{"formula": "InAs(001) contacted by Mg", "xc": "ML-DFT (r2SCAN)", "interface energy [J/m²]": -0.39}